Predictions of a model fitted to DFT (not first-principles results).

When the (001) surface of Ba5Sr3SiSn3Pd (I-42m) is calculated with ML-RPBE, the E$_{ad}$ of H using RPBE is -0.23 eV.
When amorphous As59Y41 oxynitride with 27% N is calculated with ML-DFT-HSE06 (remark: a learned potential made the glass), the predicted band gap including tail states is 3.72 eV.
When a-Ta$_{0.51}$Nb$_{0.43}$Si$_{0.06}$O$_{x}$ is calculated with ML-r2SCAN with HSE06's shift (remark: a learned potential made the glass; this method failed a lab check), the predicted Tauc gap is 4.34 eV.
We ran ML-DD-RSH-CAM on O vacancy in CaV2O6 (C2/c) (remark: further charges may be stable) and found that its (1+/0) level relative to the valence band maximum is 5.38 eV.
We ran ML-r2SCAN+rVV10 on a (100)-oriented ordered Mg$_{0.25}$Cd$_{0.75}$Se surface (P$\bar{4}$3m, No. 215) and found that its surface energy is 0.60 J/m^2.
We ran ML-r2SCAN with HSE06 band edges on Pd3B on O-terminated diamond(111) (remark: this method failed a lab check) and found that its Schottky barrier Φ$_{n}$ is 3.49 eV.
We ran ML-DFT-r2SCAN on amorphous Si93Y7 oxide (remark: a learned potential made the glass) and found that its predicted band gap including tail states is 5.12 eV.
When interstitial H in SrCa5O6 (C2/m) (in the growth that favours it most) is calculated with ML-r2SCAN with HSE06 band edges (remark: further charges may be stable), the ΔH$_{f}$ (E$_{F}$ = E$_{VBM}$ + E$_{g}$/2) is 1.46 eV.
We ran ML-DFT-r2SCAN on ordered PtGe$_{0.75}$Si$_{0.25}$ (Pm, No. 6) and found that its shear modulus G is 66 GPa.
We ran an ML model of the study of adsorption in HSE06+D4 (starting from r2SCAN's structures) on a (100)-oriented Li$_{2}$GaAgTe$_{4}$ surface (I$\bar{4}$, No. 82) and found that its adsorption energy E$_{ads}$ of CO calculated using HSE06 with the D4 dispersion correction is -0.44 eV.
When NaBeAs (P$\bar{6}$m2, No. 187) is calculated with ML-DFT-r2SCAN, the electron effective mass is 0.50 m₀.
When Ca in the Ta matrix (T = 450 K) is calculated with ML-DFT-r2SCAN, the Gibbs free energy of grain boundary segregation is -1.19 eV.